Predictions of a model fitted to DFT (not first-principles results).

compound & space group & system & theory & remark & result \\
\hline
BaScPO & No. 156 & - & ML-r²SCAN & - & hole mass 1.14 m_e \\
Sr2CaS3 & P-3m1 & - & ML-r2SCAN and r2SCAN+rVV10 & - & electronic permittivity 4.42 \\
RbAlF$_4$ & No. 62 & - & ML-r2SCAN+rVV10 & - & mean electron mass 0.53 electron masses \\
Ir$_5$Ni$_6$Ge & No. 123 & - & ML-r²SCAN & - & predicted band gap 0.00 eV \\
ZnO & No. 186 & Zn-site Co (Co$_\text{Zn}$) & ML-HSE & further charges may be stable & transition level above valence band (+1/0) 0.94 eV \\
Be$_3$Mn$_4$Ge$_3$O$_{12}$Pt & No. 218 & - & ML-r2SCAN+U & without LO-TO splitting & top optical phonon 883 cm⁻¹ \\
PrOCl & P4/nmm & - & ML-r2SCAN+rVV10 & without LO-TO splitting & top optical phonon 487 cm⁻¹ \\
indium arsenide (110)/copper (111) interface, fit 4 & - & - & ML-r2SCAN+rVV10 & this method failed a lab check & work of separation 1.72 J/m² \\
Co$_{46}$Fe$_{37}$Pd$_{17}$ glass & - & - & ML-r²SCAN & a learned potential made the glass & density 8.88 g/cm³ \\
Y$_2$Zn$_2$In & No. 127 & - & ML-r²SCAN & - & plasma frequency 3.67 eV \\
Cu$_3$AsS$_4$ (110) contacted by Ru$_2$Si (001) & - & - & ML-r2SCAN+rVV10 with HSE06 band edges & this method failed a lab check & electron barrier 0.42 eV \\
Co5Rh & Cm & - & ML-r2SCAN+rVV10 & - & shear modulus 94 GPa \\
AlSi3N5 & P63mc & - & ML-r²SCAN & - & static permittivity 8.1 \\
Li$_2$CdSnSe$_2$S$_2$ & No. 42 & Se-site Br (Br$_\text{Se}$) & ML-r2SCAN+rVV10 with HSE06 band edges & further charges may be stable & transition level above valence band (0/-1) 1.94 eV \\
indium (110)/niobium ditelluride (20$\bar{1}$) interface & - & - & ML-r2SCAN+rVV10 & this method failed a lab check & work of separation 0.64 J/m² \\
amorphous N57Si43 oxynitride with 25% N & - & - & ML-r2SCAN+rVV10 & a learned potential made the glass & formation energy -1.61 eV/atom \\